Compound; Symmetry; Case; Functional; Remark; Result
(0 1 0)-oriented orthorhombic Lu2RuSn surface; Amm2; -; ML-r2SCAN meta-GGA; -; work function Φ 3.56 eV
Fr3KIn4Cu4F24; P-421m; -; ML-HSE06 hybrid DFT; -; predicted bandgap 4.86 eV
monoclinic CsPV2O7; P2/c; -; ML-r2SCAN+U; -; bulk modulus K 37.8 GPa
cubic MgTe; F-43m; fluorine substituting for tellurium (F_Te); an ML model of the study of a defect (r2SCAN+rVV10, against HSE06's band edges); further charges may be stable; defect formation enthalpy at mid-gap E_F under the growth conditions most favourable to the defect 1.63 eV
(2 2 1)-oriented orthorhombic TbFeAl4 surface; Pmma; -; ML-r2SCAN meta-GGA; -; work function Φ 4.11 eV
monoclinic Ir3Pd3Se6O2; C2/m; -; ML-r2SCAN+rVV10; -; E_f -0.41 eV per atom
rhombohedral ZnPdO2; R-3m; migration of the oxygen vacancy, path: the easiest; ML-r2SCAN+U on a learned potential's paths; -; migration barrier 1.92 eV
monoclinic Li5As4; C2/m; -; ML-r2SCAN meta-GGA; -; E_f -0.60 eV per atom